Output of a DFT surrogate for real and hypothetical materials (not first-principles results):

According to ML-r²SCAN, Cs2ZrW3O12 in R-3m has a volume of 15.8 Å³/atom.

At the ML-r²SCAN level, Li3ScF6 in P-3c1 shows a volume of 10.12 Å³/atom.

At the ML-r²SCAN level, TiFe8Ge3Pt4 in I-4m2 shows a volume of 13.7 Å³/atom.

According to ML-r2SCAN+U+rVV10, Fe4Ge(BO3)4(SO4)2 in P-3 has a volume of 10.6 Å³/atom.